ML-r2SCAN meta-GGA gives Hg and Sn on each other's sites in PuHgSn in P63mc (charge: 0) an energy to exchange two nearby atoms of 0.54 eV.

ML-r²SCAN+rVV10 gives one selenium and one sulfur atom with their lattice sites swapped in SSe in P1 (charge: 0) an energy to exchange two nearby atoms of 0.22 eV.

ML-r2SCAN meta-GGA gives one zinc and one strontium atom with their lattice sites swapped in ZnSr3Ti4O12 in I4mm (charge: 0) an energy to exchange two nearby atoms of 2.77 eV.

ML-r²SCAN+U gives one lutetium and one tin atom with their lattice sites swapped in LuSn4Te8 in R-3m (charge: 0) an energy to exchange two nearby atoms of 0.03 eV.

ML-r²SCAN+rVV10 gives one sulfur and one sodium atom with their lattice sites swapped in NaErCdGa2S6 in R-3m (charge: 0) an energy to exchange two nearby atoms of 3.35 eV.

ML-r2SCAN meta-GGA gives one actinium and one ruthenium atom with their lattice sites swapped in Ac2RuO5 in I4/m (charge: 0) an energy to exchange two nearby atoms of 4.09 eV.

ML-r2SCAN meta-GGA predicts that one phosphorus and one silicon atom with their lattice sites swapped in Si3As2P15 in Pmmm (charge: 0) has an energy to exchange two nearby atoms of 0.52 eV.

ML-r2SCAN meta-GGA predicts that one barium and one strontium atom with their lattice sites swapped in Ba2SrAg3F14 in C2/c (charge: 0) has an energy to exchange two nearby atoms of 0.70 eV.

ML-r2SCAN meta-GGA predicts that one germanium and one tantalum atom with their lattice sites swapped in TaGe in Pnma (charge: 0) has an energy to exchange two nearby atoms of 3.26 eV.

ML-r2SCAN meta-GGA predicts that one iron and one silicon atom with their lattice sites swapped in YFeSi2 in Cmcm (charge: 0) has an energy to exchange two nearby atoms of 1.55 eV.

ML-r2SCAN meta-GGA gives one magnesium and one copper atom with their lattice sites swapped in MgCu3MoO7 in R3m (charge: 0) an energy to exchange two nearby atoms of 0.24 eV.

ML-r2SCAN meta-GGA gives Co and Th on each other's sites in ThCo5 in P6/mmm (charge: 0) an energy to exchange two nearby atoms of 3.12 eV.

ML-r²SCAN+rVV10 predicts that K and Gd on each other's sites in K2GdScS4 in P2/m (charge: 0) has an energy to exchange two nearby atoms of 1.36 eV.

ML-r2SCAN meta-GGA gives Mg and Zn on each other's sites in Mg6RhZn in I4/mmm (charge: 0) an energy to exchange two nearby atoms of 0.13 eV.

ML-r2SCAN meta-GGA predicts that one lanthanum and one calcium atom with their lattice sites swapped in CaLa3N4 in Pm-3m (charge: 0) has an energy to exchange two nearby atoms of -0.37 eV.

ML-r2SCAN meta-GGA predicts that one gallium and one zinc atom with their lattice sites swapped in Y3Hf2ZnGaO11 in P31m (charge: 0) has an energy to exchange two nearby atoms of 0.15 eV.

ML-r2SCAN meta-GGA predicts that one silver and one scandium atom with their lattice sites swapped in ScAg4 in I4/m (charge: 0) has an energy to exchange two nearby atoms of 1.39 eV.

ML-r2SCAN meta-GGA gives one copper and one magnesium atom with their lattice sites swapped in Cu2MgSiTe4 in P-1 (charge: 0) an energy to exchange two nearby atoms of 0.26 eV.

ML-r2SCAN meta-GGA predicts that Ag and Al on each other's sites in Ag6AuAl2 in C2/c (charge: 0) has an energy to exchange two nearby atoms of 0.04 eV.

ML-r2SCAN meta-GGA gives one hafnium and one germanium atom with their lattice sites swapped in Hf3Ge in Pm-3n (charge: 0) an energy to exchange two nearby atoms of 1.26 eV.

ML-r2SCAN meta-GGA predicts that Nb and Ba on each other's sites in BaNb2O4 in Pbcm (charge: 0) has an energy to exchange two nearby atoms of 8.15 eV.

ML-r2SCAN meta-GGA predicts that one aluminum and one gold atom with their lattice sites swapped in Au2Al in Pnma (charge: 0) has an energy to exchange two nearby atoms of 1.02 eV.

ML-r²SCAN+rVV10 gives Sc and Ge on each other's sites in Sc2GeTe3Se in R3m (charge: 0) an energy to exchange two nearby atoms of 0.18 eV.

ML-r2SCAN meta-GGA gives one carbon and one selenium atom with their lattice sites swapped in ZnAsRh3C2Se2 in I4mm (charge: 0) an energy to exchange two nearby atoms of 4.03 eV.